Machine-learning estimates for possibly hypothetical materials (not first-principles results)

Hf2Ti6TlPb [P2/m], (011) surface | an ML model of the study of adsorption in HSE06+D4 (starting from r²SCAN's structures) | adsorption energy ΔE_H calculated with HSE06+D4 -1.4 eV
interface between K(110) and BaF₂(111) | ML-r²SCAN+rVV10 with HSE06 band edges | n-type Schottky barrier 1.4 eV